cubic Ba3TiFe4Sn4 [F-43m, No. 216] was studied in ML-r2SCAN, where its optical reflectivity R at 650 nm equals 46.5 %. trigonal Ca2AuZn6 [P-3m1, No. 164] was studied in ML-r2SCAN, where its optical reflectivity R at 650 nm equals 79.1 %. Within ML-r2SCAN, monoclinic BaCu2RhF8 [C2/m, No. 12] is found to have an optical reflectivity R at 650 nm of 8.6 %. Within ML-r²SCAN+rVV10, CaFe [R-3m] is found to have an optical reflectivity R at 650 nm of 49.7 %. triclinic RhV3S6 [P-1, No. 2] was studied in ML-r2SCAN, where its optical reflectivity R at 650 nm equals 38.4 %. Within ML-r2SCAN, Fe3NbAl3 [P63/m] is found to have an optical reflectivity R at 650 nm of 54.9 %. Within ML-r2SCAN, hexagonal Ca2PdAuAs2 [P-6m2, No. 187] is found to have an optical reflectivity R at 650 nm of 35.9 %. Pd2NbGe [Fm-3m] was studied in ML-r2SCAN, where its optical reflectivity R at 650 nm equals 51.0 %. monoclinic YZrPd2 [P21/m, No. 11] was studied in ML-r2SCAN, where its optical reflectivity R at 650 nm equals 53.7 %. Within ML-r2SCAN, tetragonal CuGa5 [P42/n, No. 86] is found to have an optical reflectivity R at 650 nm of 84.3 %. Within ML-r2SCAN, tetragonal Al8Pt [I4/mmm, No. 139] is found to have an optical reflectivity R at 650 nm of 80.0 %. Within ML-r2SCAN, YMg7Pt5 [Imm2] is found to have an optical reflectivity R at 650 nm of 67.9 %. Within ML-r2SCAN, orthorhombic HfPdGa4 [Cmcm, No. 63] is found to have an optical reflectivity R at 650 nm of 61.8 %. Within ML-r2SCAN, hexagonal CaScPt4Al2 [P-6m2, No. 187] is found to have an optical reflectivity R at 650 nm of 58.7 %. Pr2HoSi2 [P4/mbm] was studied in ML-r2SCAN, where its optical reflectivity R at 650 nm equals 47.9 %. Within ML-r²SCAN+rVV10, orthorhombic CaLi2Bi2 [Cmcm, No. 63] is found to have an optical reflectivity R at 650 nm of 55.4 %.